ML estimates (not first-principles results):

Calculations on W2AlGeO4 (Imm2) with ML-DFT-HSE06 yield an estimated band gap of 0.0 eV.

Calculations on NaAcP2Te6 (P-1) with ML-DFT-HSE06 yield an estimated band gap of 1.5 eV.

With ML-DFT-HSE06, we obtain for Cs3BaAs2O6 (P-3m1) an estimated band gap of 0.0 eV.

Calculations on Na2Nd2PtO6 (C2) with ML-DFT-HSE06 (remark: 4f levels left out) yield an estimated band gap of 3.9 eV.

With ML-GW (G₀W₀@r2SCAN), we obtain for lutetium niobate (LuNbO4) (Cmc21) an estimated band gap of 5.0 eV.

With ML-DFT-HSE06, we obtain for PaCrO4 (Cmmm) an estimated band gap of 3.5 eV.

With ML-DFT-HSE06, we obtain for K2NaScHgTe4 (P21/c) an estimated band gap of 2.2 eV.

With ML-DFT-HSE06, we obtain for SrMgSb2O7 (P-1) an estimated band gap of 4.0 eV.

With ML-DFT-HSE06, we obtain for CaPb3Ga8(SeO3)16 (P1) an estimated band gap of 5.0 eV.

Calculations on Tl2MnNp2Se6 (C2/m) with ML-DFT-HSE06 yield an estimated band gap of 1.4 eV.

With ML-G0W0 with spin-orbit coupling, we obtain for silver bismuth selenide (AgBiSe2) (R-3m) an estimated band gap of 0.4 eV.

With ML-HSE06 with spin-orbit coupling, we obtain for lithium gallium sulfide (LiGaS2) (Pnnm) an estimated band gap of 3.8 eV.

With ML-DD-r2SCANH with spin-orbit coupling, we obtain for Rb2TeSeO (P3121) an estimated band gap of 2.7 eV.

Calculations on Y3O5 (C2/m) with ML-DFT-HSE06 yield an estimated band gap of 5.4 eV.

Calculations on Al9Te8 (P1) with ML-DFT-HSE06 yield an estimated band gap of 1.5 eV.

With ML-DFT-HSE06, we obtain for LaNiO2F (Cc) an estimated band gap of 4.2 eV.

With ML-DFT-HSE06, we obtain for Ba2(HF)3(PF6)(BF4)2F (P63/mmc) an estimated band gap of 9.7 eV.

With ML-DFT-HSE06, we obtain for RbBi(SO4)2 (R-3) an estimated band gap of 5.9 eV.

With ML-G0W0 with spin-orbit coupling, we obtain for Mo2CeSe3I (P-1) an estimated band gap of 1.3 eV.

Calculations on Cs36TlBr39 (Pmm2) with ML-DFT-HSE06 yield an estimated band gap of 2.6 eV.

With ML-DFT-HSE06, we obtain for FeSc2O4 (Fd-3m) an estimated band gap of 3.0 eV.

Calculations on KNaBaGa2O2N2 (P2/m) with ML-GW (G₀W₀@r2SCAN) yield an estimated band gap of 3.3 eV.

Calculations on Zr3Zn9In4Hg2S23 (P-1) with ML-DD-RSH-CAM with spin-orbit coupling yield an estimated band gap of 2.7 eV.

Calculations on NaCuSi3S7 (Amm2) with ML-DFT-HSE06 yield an estimated band gap of 3.2 eV.